All results below come from a machine-learned surrogate that estimates what the named method would give; none is a calculation or measurement. Some random noise has been added.

The ML-predicted HSE06 result for the binding energy (energy released when two neutral defects form a neutral pair) of the 1NN complex of one Cl atom in place of a host N atom with substitutional B on the Al site in AlN is 2.9 eV.
ML-predicted r2SCAN | the Hf/SiGe(001) interface with a single H interstitial (remark: an idealized interface) | best-site segregation energy | about -1.6 eV
Evaluating the defect-pair binding energy for the nearest-neighbour pair of one Ga atom in place of a host Si atom and one Pd atom in place of a host Si atom in SiGe, ordered as zinc blende (the real alloy is random) (remark: all defects neutral) with ML-predicted HSE06 gives about 0.2 eV.
We report the ML-predicted HSE06 trapping energy (energy released when the neutral cluster binds one more neutral interstitial) for an interstitial Pd atom held at the vacancy-centred Ga3V cluster in germanium as 3.2 eV.
This section concerns the 1NN complex of Zr substituting for Ge with Hf at an interstitial site in Ge (remark: all defects neutral), whose defect-defect binding energy in ML-predicted HSE06 is 1.8 eV.
In the ML-predicted HSE06 description of In0.5Ga0.5As, with In and Ga in alternate (001) planes (the real alloy is mostly random) with a single P atom replacing As sitting right next to an interstitial Ru atom, the binding energy (drop in energy from two distant neutral defects to one neutral pair) is about 0.48 eV.
Here the segregation energy for an interstitial Na atom at the interface that SiGe(001) forms with HfGe (remark: an idealized interface) is given by ML-predicted r2SCAN as -1.7 eV.
The ML-predicted HSE06 prediction for the binding energy (drop in energy from two distant neutral defects to one neutral pair) of the 1NN complex of Se occupying one As site with the C_B substitutional defect in zinc-blende BAs is 0.38 eV.
With the ML-predicted HSE06 functional, the pair binding energy (energy of the isolated neutral defects minus that of the neutral pair) for a single Ce vacancy immediately neighbouring F on the O sublattice in fluorite CeO2 works out to 2.65 eV.
Method: ML-predicted HSE06; property: neutral-interstitial binding energy; structure: the defect in Si made by adding Mn at an interstitial site to a cluster of four P substituted next to a vacancy; value: about 2.7 eV.
With exchange and correlation described by ML-predicted HSE06, the interstitial-to-cluster binding energy for a single Pt interstitial held at the vacancy-centred C4V cluster in germanium (remark: all defects neutral) is about 1.9 eV.
We consider an interstitial Cu atom added to a single Se4V defect in Si (Fd-3m) (remark: all defects neutral), for which the ML-predicted HSE06 stepwise interstitial binding energy is 1.3 eV.
The ML-predicted HSE06 functional places the pair stabilization energy (energy saved by combining two neutral defects into a neutral complex) for the nearest-neighbour configuration of an empty Si lattice site and Cr substituting for Si in SiGe (F-43m) at 0.5 eV.
Method: ML-predicted r2SCAN; property: best-site segregation energy (interface minus semiconductor interior); structure: S substituting for Si in the interfacial region of Zr2Si (relaxed from COD 2310931)/Si(111) (remark: an idealized interface); value: -2.1 eV.
[ML-predicted HSE06] The binding energy (energy released when two neutral defects form a neutral pair) for F at an interstitial site immediately neighbouring substitutional Co on the In site in InP (F-43m) is 0.2 eV.
With the ML-predicted r2SCAN functional, the segregation energy (best interface site versus semiconductor bulk, negative values favour pile-up) for substitutional In on the Ge site at the buried interface of NbO (relaxed from COD 1010410)-covered Ge(111) (remark: an idealized interface) works out to -1.7 eV.
